A fitted model's guesses for known or invented materials:

Calculations on Co3Ni12Bi [P4/mmm, no. 123] with ML-r2SCAN yield a visible light transmission (VLT) through a 10 nm film of 19.1 %.

Calculations on Al3Te4 [Cmmm, no. 65] with ML-r2SCAN+rVV10 yield a visible light transmission (VLT) through a 10 nm film of 46.6 %.

With ML-r2SCAN, we obtain for Hf3ScAl2VGe12 [I23, no. 197] a visible light transmission (VLT) through a 10 nm film of 14.7 %.

With ML-r2SCAN, we obtain for SrYMgAg [P4mm] a visible light transmission (VLT) through a 10 nm film of 42.3 %.

Calculations on Sc2HfMnAg2 [P-3m1, no. 164] with ML-r2SCAN yield a visible light transmission (VLT) through a 10 nm film of 31.1 %.

With ML-r2SCAN, we obtain for VIn4Co4MoPd6 [Pnnm, no. 58] a visible light transmission (VLT) through a 10 nm film of 19.6 %.

Calculations on La3Ru2Au2Ge4 [Immm] with ML-r2SCAN yield a visible light transmission (VLT) through a 10 nm film of 30.4 %.

With ML-r2SCAN, we obtain for RuGeAs2 [P6_3/mmc, no. 194] a visible light transmission (VLT) through a 10 nm film of 24.9 %.